| crystal | theory | remark | refractive index at a wavelength of 633 nm |
|---|---|---|---|
| amorphous Mg35Zn25As22Ga18 oxide | ML-r2SCAN with HSE06's shift | a learned potential made the glass; this method failed a lab check | 1.82 |
| hafnium titanium lutetium oxide glass (Ti/(Hf+Ti+Lu) = 0.31, Lu/(Hf+Ti+Lu) = 0.16) | ML-r2SCAN with HSE06's shift | a learned potential made the glass; this method failed a lab check | 2.16 |
| AlTaON glass (30.6 at.% Al, 8.1 at.% Ta, 51.5 at.% O and 9.8 at.% N) | ML-r2SCAN with HSE06's shift | a learned potential made the glass; this method failed a lab check | 1.89 |
| silicon lanthanum zinc oxide glass (La/(Si+La+Zn) = 0.28, Zn/(Si+La+Zn) = 0.04) | ML-r2SCAN with HSE06's shift | a learned potential made the glass; this method failed a lab check | 1.68 |
| aluminum germanium oxide glass (Ge/(Al+Ge) = 0.29) | ML-r2SCAN with HSE06's shift | a learned potential made the glass; this method failed a lab check | 1.72 |
| aluminum phosphorus silicon boron oxide glass (P/(Al+P+Si+B) = 0.09, Si/(Al+P+Si+B) = 0.07, B/(Al+P+Si+B) = 0.04) | ML-r2SCAN with HSE06's shift | a learned potential made the glass; this method failed a lab check | 1.63 |
| amorphous Al59Ag41 oxide | ML-r2SCAN with HSE06's shift | a learned potential made the glass; this method failed a lab check | 1.88 |
| amorphous Te41Si32Pb27 oxide | ML-r2SCAN with HSE06's shift | a learned potential made the glass; this method failed a lab check | 1.99 |
| phosphorus lutetium silicon oxide glass (Lu/(P+Lu+Si) = 0.28, Si/(P+Lu+Si) = 0.13) | ML-r2SCAN with HSE06's shift | a learned potential made the glass; this method failed a lab check | 1.61 |
| tin silicon zinc gallium oxide glass (Si/(Sn+Si+Zn+Ga) = 0.31, Zn/(Sn+Si+Zn+Ga) = 0.19, Ga/(Sn+Si+Zn+Ga) = 0.08) | ML-r2SCAN with HSE06's shift | a learned potential made the glass; this method failed a lab check | 1.84 |
| tantalum silicon niobium oxide glass (Si/(Ta+Si+Nb) = 0.28, Nb/(Ta+Si+Nb) = 0.24) | ML-r2SCAN with HSE06's shift | a learned potential made the glass; this method failed a lab check | 1.93 |
| HfMgON glass (23 at.% Hf, 22.1 at.% Mg, 28 at.% O and 26.9 at.% N) | ML-r2SCAN with HSE06's shift | a learned potential made the glass; this method failed a lab check | 2.24 |